A fitted model's guesses for real and hypothetical materials

formula & theory & remark & work of separation [J/m^2] \\
\hline
AgAlSe2 (101)/RbIO3 (11-20) junction & ML-r2SCAN+rVV10 & this method failed a lab check & 0.59 \\
NiSi (001)/InGaAs2 (100) [zincblende (110)] junction & ML-r2SCAN+rVV10 & this method failed a lab check & 1.50 \\
Nb (110)/ZrTe2 (0001) junction & ML-r2SCAN+rVV10 & this method failed a lab check & 1.68 \\
Pnma Cr3C2(001) on P63/mmc Be(0001) & ML-r2SCAN+rVV10 & this method failed a lab check & 4.21 \\
PtTe2 (0001)/cubic GaN (100) junction, lattice match 2 & ML-r2SCAN+rVV10 & this method failed a lab check & 1.49 \\
Pnma PbBr2(001) on I4/mmm MoSi2(110) & ML-r2SCAN+rVV10 & this method failed a lab check & 0.71 \\
rhombohedral BaTiO3 (11-20)/La10Si8O3 (10-10) junction & ML-r2SCAN+rVV10 & this method failed a lab check & 1.59 \\
Pm-3m LaCd(111) on Fd-3m YPt2(110) & ML-r2SCAN+rVV10 & this method failed a lab check & 3.11 \\